formula & space group & method & sunlight absorbed by an opaque piece [%] \\
\hline
LaCu2Pt2 & P4/mbm & ML-r²SCAN & 44 \\
monoclinic AmCu2TePdO4 & P2_1/m & ML-r²SCAN & 68 \\
hexagonal Y2CuSb3 & P6_3/mmc & ML-r²SCAN & 49 \\
orthorhombic Ca2Zn9Ag5As3 & Amm2 & ML-r²SCAN & 40 \\
trigonal La2TiSiSe2 & P3m1 & ML-r²SCAN & 60 \\
Ca2Pr4In5Ga5 & Pbcm & ML-r²SCAN & 43 \\
hexagonal Bi2CrS4 & P6_3/mmc & ML-r2SCAN+rVV10 & 64 \\
orthorhombic TmPdCu & Pnma & ML-r²SCAN & 40 \\
tetragonal TaRh4Ga3 & P4/mmm & ML-r²SCAN & 45 \\
Y2Cu3Al5 & Ibam & ML-r²SCAN & 41 \\
tetragonal BAu2Zn5 & I4/mmm & ML-r²SCAN & 31 \\
EuIn6HgP7 & R3m & ML-r2SCAN+rVV10 & 71 \\
cubic MnPt7 & Fm-3m & ML-r²SCAN & 24 \\
rhombohedral HfV3W8 & R3m & ML-r²SCAN & 38 \\
orthorhombic Ta5Mg2Ge2 & Cmce & ML-r²SCAN & 43 \\
tetragonal Mg2Pt9Au & P4/mmm & ML-r²SCAN & 27 \\